Estimated by a model fitted to DFT

## diamond cubic Si, manganese atom at an interstitial site beside tellurium replacing a silicon atom
ML-estimated HSE06 results
fixed-charge binding energy for Te_Si(+1) + Mn_i(+1) → Te_Si–Mn_i(+2): 0.26 eV

## α-Al2O3 [R-3c], Ca on Al's site next to interstitial C
ML-predicted HSE06 results
reaction energy gain for Ca_Al(-1) + C_i(+4) → Ca_Al–C_i(+3): 2.61 eV

## hexagonal GaN, nearest-neighbour configuration of I at a site normally held by N and a single Sn atom replacing Ga
ML-HSE06 results
charge-conserving binding energy for I_N(0) + Sn_Ga(+1) → I_N–Sn_Ga(+1): 0.06 eV

## zinc-blende CdTe [F-43m], substitutional magnesium on the cadmium sublattice paired with substitutional nitrogen on the tellurium sublattice
ML-HSE06 results
fixed-charge binding energy for Mg_Cd(0) + N_Te(-1) → Mg_Cd–N_Te(-1): 0.32 eV

## tetragonal GeO2, H interstitial next to an extra, interstitial H atom
surrogate HSE06 results
binding energy (positive if they attract) (H_i(+1) + H_i(+1) → H_i–H_i(+2)): -0.22 eV

## wurtzite ZnO [P63mc], one Li atom in an interstitial position directly beside Ca at a site normally held by Zn
ML-HSE06 results
neutral binding energy: 0.06 eV

## beta-Ga2O3 [C2/m], Y on the Ga sublattice directly beside an empty O lattice site
ML-estimated HSE06 results
binding energy for all-neutral constituents: -0.02 eV

## 2H-AlN, nearest-neighbour pair of As substituting for N and As on the N sublattice
ML-HSE06 results
binding energy (positive if they attract) (Fermi level at the conduction band's bottom): 0.03 eV

## bulk hexagonal BN, As on B's site next to Ba on B's site
ML-HSE06 results
binding energy of the pair in charge state +3: -0.33 eV

## InGaZnO4 [P2/m], Ca on In's site next to Li on Zn's site, an ordered alloy
estimated HSE06 results
fixed-charge binding energy for Ca_In(0) + Li_Zn(+1) → Ca_In–Li_Zn(+1): 0.47 eV

## 2H-WSe2 [P63/mmc], nearest-neighbor pair of Ta in place of one W atom and In replacing a W atom
surrogate HSE06 results
binding energy (positive if they attract) (Fermi level at mid-gap): -0.64 eV

## 3C-SiC [F-43m], complex of a C vacancy and interstitial Li
surrogate HSE06 results
binding energy (positive if they attract) (v_C(0) + Li_i(+1) + e⁻ → v_C–Li_i(0)): 1.36 eV

## tetragonal SrTiO3, nearest-neighbour configuration of an interstitial Li atom and Be on the Ti sublattice
surrogate HSE06 results
Fermi-level-dependent binding energy at the host's own trapped hole's level: 0.56 eV

## zinc-blende GaAs [F-43m], Ag_Ga-Al_Ga complex
ML-predicted HSE06 results
binding energy for Ag_Ga(-2) + Al_Ga(0) → Ag_Ga–Al_Ga(-2): 0.01 eV

## baddeleyite-type HfO2, K_i defect directly beside the Nb-on-Hf substitution
ML-predicted HSE06 results
Fermi-level-dependent binding energy at the host's own trapped hole's level: -0.06 eV

## zinc-blende BAs, extra K atom between lattice sites in the first coordination shell of As occupying one B site
ML-HSE06 results
binding energy (positive if they attract) (As_B(0) + K_i(+1) + 2 e⁻ → As_B–K_i(-1)): 0.47 eV